Machine-learning estimates for known or invented materials

With ML-r2SCAN, quasi-harmonic to first order, we obtain for CoFe3Rh2 (P4_332) a mean linear thermal expansion coefficient at 300 K from r2SCAN of 9.5 ppm/K. Calculations on W2N (Pbcn) with ML-r2SCAN yield an α_V/3 at 300 K of 4.9 ppm/K. Calculations on V2PtSi3 (Cmcm) with ML-r2SCAN, quasi-harmonic to first order yield a mean linear thermal expansion coefficient at 300 K from r2SCAN of 9.1 ppm/K. With ML-r2SCAN, we obtain for Zr2CrN (P63/mmc) an α_V/3 at 300 K of 7.3 ppm/K. With ML-r2SCAN, we obtain for barium difluoride (Fm-3m) an α_V/3 at 300 K of 17.9 ppm/K. Calculations on Cs4AlGaF10 (P-6) with ML-r2SCAN yield an α_V/3 at 300 K of 27.1 ppm/K. Calculations on Na4Sr3ZrSiN6 (Pc) with ML-r2SCAN, quasi-harmonic to first order yield a mean linear thermal expansion coefficient at 300 K from r2SCAN of 13.4 ppm/K. Calculations on YTi3Ge3Mo2 (I4/mmm) with ML-r2SCAN, quasi-harmonic to first order yield a mean linear thermal expansion coefficient at 300 K from r2SCAN of 8.1 ppm/K. Calculations on Ru21Ti2B6 (Fm-3m) with ML-r2SCAN yield an α_V/3 at 300 K of 7.6 ppm/K. With ML-r2SCAN, we obtain for SnFe3 (Fm-3m) an α_V/3 at 300 K of 17.9 ppm/K. Calculations on RhTaC2 (P4/nmm) with ML-r2SCAN, quasi-harmonic to first order yield a mean linear thermal expansion coefficient at 300 K from r2SCAN of 6.2 ppm/K. With ML-r2SCAN, we obtain for In4Zr3C6 (R-3m) an α_V/3 at 300 K of 8.4 ppm/K. Calculations on AuAgZnHf (I4_1/amd) with ML-r2SCAN, quasi-harmonic to first order yield a mean linear thermal expansion coefficient at 300 K from r2SCAN of 14.8 ppm/K. Calculations on Pb2CaO2Br2 (C2/m) with ML-r2SCAN, quasi-harmonic to first order yield a mean linear thermal expansion coefficient at 300 K from r2SCAN of 16.9 ppm/K. With ML-r2SCAN, quasi-harmonic to first order, we obtain for NaKCu (Cmcm) a mean linear thermal expansion coefficient at 300 K from r2SCAN of 34.3 ppm/K. Calculations on Au12Rh2In3Zn3Al2Hf2 (P-1) with ML-r2SCAN, quasi-harmonic to first order yield a mean linear thermal expansion coefficient at 300 K from r2SCAN of 14.5 ppm/K.